Machine-learning estimates, not calculations

When the lanthanum fluoride selenide (10$\bar{1}$2) (P6$_{3}$/mmc)/Sr$_{2}$Sn(001) (Pnma) interface is calculated with ML-r²SCAN+rVV10, the interface separation energy is 1.3 J m⁻². We ran ML-r²SCAN+rVV10 on the titanium monoxide (20$\bar{1}$) (C2/m)/YGe$_{3}$(010) (Cmcm) interface and found that its interface separation energy is 2.4 J m⁻².